ZrGa2Ag4RhAu4 (P-6m2) | ML-DFT (r2SCAN) | free-carrier plasma frequency: 4.28 eV
HfP2O7 (P-31m) | ML-DFT (r2SCAN) | me*: 0.99 mₑ
BiCoF6 (R-3, No. 148) | ML-r2SCAN+U and HSE06 | ion-clamped dielectric constant: 2.90
amorphous La51Sb49 oxynitride with 29% N | ML-DFT (r2SCAN) (remark: a learned potential made the glass) | energy of formation per atom: -2.11 eV atom⁻¹
BaCuLaSe4Te (Imm2, No. 44) | ML-HSE06 with spin-orbit coupling | estimated electronic band gap: 0.71 eV
NdTe6 (Pm-3m), (111) surface | ML-DFT (r2SCAN) | workfunction: 4.71 eV
Ba20Sb5Se4S6 (Cmcm) | ML-r2SCAN+rVV10 | free-carrier plasma frequency: 0.70 eV
amorphous Al-La-Ta-Mg-O (cation ratio Al:La:Ta:Mg = 47:31:17:5) | ML-DFT (r2SCAN) (remark: a learned potential made the glass) | estimated energy gap including band tails: 4.16 eV
C15H9ClO (Cmme, No. 67) | ML-r2SCAN+rVV10 | effective mass of a hole (m*h): 5.2 mₑ
a-SiO2/a-HfO2 (oxide layer: 75% Sn + 25% Tc) | ML-DFT (r2SCAN) (remark: a learned potential made the glass; this method failed a lab check; the HfO2 is largely crystalline) | threshold-voltage change (ΔVTH): -0.068 V
HfPtSn (F-43m) | ML-DFT (r2SCAN) | lattice contribution to the thermal conductivity at 300 K (directional average, single isotope per element, r2SCAN + BTE): 17.6 W/(m K)
Ni3Sn4 on AlSb(001) | ML-r2SCAN with HSE06 band edges (remark: this method failed a lab check) | electron injection barrier: 0.98 eV